| Compound | Symmetry | Functional | Electron mass (in the ab plane) [m_e] |
|---|---|---|---|
| tetragonal copper magnesium manganese oxide Cu3MgMnO6 | I-42d | ML-r2SCAN+U | 1.9 |
| ZnCr2TiO6 | R3 | ML-r2SCAN+U | 4 |
| Mn2CrCo2MoO12 | P-31c | ML-r2SCAN+U | 4 |
| Sr4SeTe3 | P4/mmm | ML-r2SCAN+rVV10 | 0.4 |
| K2CeBrCl5 | I4mm | ML-r2SCAN+rVV10 | 46 |
| tetragonal indium yttrium nitride InYN2 | I-42d | ML-r2SCAN | 0.28 |
| Ba6Ca3Sm4Gd2O18 | R3m | ML-r2SCAN+U | 1.0 |
| hexagonal Ba3Si2MoO9 | P63/mmc | ML-r2SCAN+U | 5 |
| Tl2RuGeS4 | I-42m | ML-r2SCAN+rVV10 | 0.7 |
| GaSe2F | P3m1 | ML-r2SCAN+rVV10 | 0.27 |
| hexagonal K2CaGe2O8C | P6322 | ML-r2SCAN | 0.5 |
| hexagonal barium cadmium manganese oxide BaCdMn2O6 | P63/mmc | ML-r2SCAN+U | 2.1 |
| Mg4ZnSe5 | R3m | ML-r2SCAN+rVV10 | 0.19 |
| rhombohedral Ti3Ba4TeO13 | R3m | ML-r2SCAN | 1.9 |
| tetragonal copper cobalt cadmium fluoride CuCoCdF6 | P42nm | ML-r2SCAN+U | 4 |
| tetragonal PbNa2P4O12 | I-4 | ML-r2SCAN | 2.6 |
| rhombohedral VNO3 | R-3c | ML-r2SCAN | 1.8 |
| rhombohedral cesium sodium gallium hydride CsNaGa2H8 | R-3 | ML-r2SCAN | 0.6 |
| tetragonal RaSeS2 | P-421m | ML-r2SCAN+rVV10 | 0.5 |
| trigonal cesium potassium tin fluoride Cs2K4Sn3F18 | P-3m1 | ML-r2SCAN | 0.7 |
| tetragonal lanthanum sulfide LaS2 | I4/mcm | ML-r2SCAN+rVV10 | 0.6 |
| tetragonal sodium magnesium tantalum oxide Na2MgTa2O7 | I4/mmm | ML-r2SCAN | 0.3 |
| rhombohedral cadmium magnesium selenide Cd4MgSe5 | R3m | ML-r2SCAN+rVV10 | 0.13 |
| BaCaO2 | I41/amd | ML-r2SCAN | 0.5 |
| tetragonal cesium silver magnesium selenide CsAgMgSe2 | I-4m2 | ML-r2SCAN+rVV10 | 0.24 |
| rhombohedral Ta3AsP6O24 | R3 | ML-r2SCAN | 5 |
| trigonal francium actinium beryllium hydride FrAcBe2H8 | P-3 | ML-r2SCAN | 1.1 |
| tetragonal strontium calcium oxide SrCaO2 | I41/amd | ML-r2SCAN | 0.5 |
| rhombohedral YZn2BrO6 | R-3 | ML-r2SCAN | 1.2 |
| Cu2TeCl6 | P-31m | ML-r2SCAN+rVV10 | 0.8 |
| rhombohedral Sr6LuAlB6O18 | R-3 | ML-r2SCAN | 0.5 |
| trigonal LiSbSO6 | P-31c | ML-r2SCAN | 0.5 |